Approximate values from a learned model (not calculations)

Within ML-DFT-r2SCAN, the (0001) surface plane of Cu2Se2Sr (P-3m1) is found to have an ionization potential of 4.80 eV.
The (01-18) surface plane of Ba6Ga2Sc6Se17 (R3m) was studied in ML-DFT-r2SCAN, where its ionization potential equals 4.37 eV.